Machine-learning estimates for materials that may not exist.

Ti8InGa2 (C2/m, no. 12) by ML-r²SCAN => spectral width of the hyperbolic regime 0.00 eV
LaCuGa (Pnma, no. 62) by ML-r²SCAN => spectral width of the hyperbolic regime 0.00 eV